Machine-learning estimates, not calculations

At the estimated r2SCAN+rVV10 level, β-W (110) on a LaZn (100) substrate shows an ideal work of separation (W_sep) of 3.68 J/m^2.

At the estimated r2SCAN+rVV10 level, TiSi2 (111) (Fddd) on a Mo3Ge (100) substrate shows an ideal work of separation (W_sep) of 4.16 J/m^2.

At the estimated r2SCAN+rVV10 level, AlPO4 (10-10) on a Nb2O5 (100) substrate shows an ideal work of separation (W_sep) of 1.13 J/m^2.

According to estimated r2SCAN+rVV10, TmAu (111) on a ScAlN2 (100) [wurtzite (11-20)] substrate (remark: this method failed a lab check: work of separation) has an ideal work of separation (W_sep) of 1.97 J/m^2.

At the estimated r2SCAN+rVV10 level, R-3m NaInS2(10-14) on Pbam PbZrO3(100) shows an ideal work of separation (W_sep) of 0.7 J/m^2.

According to estimated r2SCAN+rVV10, VIr3 (110) on a RuO2 (110) substrate has an ideal work of separation (W_sep) of 3.33 J/m^2.

According to estimated r2SCAN+rVV10, Fm-3m Ag(111) on Fd-3m C(100) (remark: this method failed a lab check: work of separation) has an ideal work of separation (W_sep) of 1.61 J/m^2.

According to estimated r2SCAN+rVV10, MnTiO3 (01-12) on a BeSe (110) substrate has an ideal work of separation (W_sep) of 1.06 J/m^2.